Surrogate-model predictions

- quartz (silica) (P3_221), substitutional yttrium on the silicon site paired with an interstitial hydrogen atom (Y_Si–H_i): estimated HSE06 (remark: shallow levels aren't counted) transition level ε(0/2-) measured from the VBM 6.5 eV
- diamond-cubic germanium (Fd-3m), substitutional niobium paired with an interstitial vanadium atom: estimated HSE06 (remark: shallow levels aren't counted) transition level ε(1+/0) measured from the VBM 0.56 eV